compound, space group, case, method, remark, result
ZnAg2SiS4, "I-4, #82", -, ML-r²SCAN+rVV10, -, static dielectric constant ε0 8.4
Zr2SrO5, "P6_3, #173", "(11-20)-oriented surface, from the bulk band edges", ML-r2SCAN, -, ionisation energy 5.91 eV
Tl6As2TeSe3O4, "P2_1/m, #11", (010)-oriented surface, ML-r2SCAN, -, surface energy σ 0.15 J/m2
CoLa4O8, "C2/c, #15", -, ML-r²SCAN+U, -, me* 8.0 m₀
BiRb5Se5, "C2/c, #15", -, ML-r2SCAN, -, estimated Eg 1.15 eV
TlRb3Cs2F6, "C2/m, #12", v_{Tl}, ML-r²SCAN with HSE06 band edges, further charges may be stable, E(0/1-) - E_VBM 1.68 eV
MnTl2Se3, "Cmcm, #63", -, ML-r2SCAN, -, estimated Eg 0.00 eV
NpP2BrO8, "P-1, #2", -, ML-r2SCAN, -, E_f -2.31 eV atom⁻¹
Cs3InSi6As4, P21, "(100) surface, from the bulk band edges", ML-r²SCAN+rVV10, -, ionisation energy 2.88 eV
ZnCu5Pd6, "P-62m, #189", -, ML-r2SCAN, -, unscreened plasma frequency 5.34 eV
"interface of LaLuO3 with SrTi0.75Zr0.25O3, (001) orientation, at the in-plane lattice constant of NdScO3", -, -, an ML model of a dielectric-dependent hybrid + SOC, this method failed a lab check, conduction band offset ΔEc (positive if lower in LaLuO3) -3.31 eV
BeCaSrAs2, "Cmc2_1, #36", -, ML-r²SCAN and r²SCAN+rVV10, -, high-frequency dielectric constant 8.4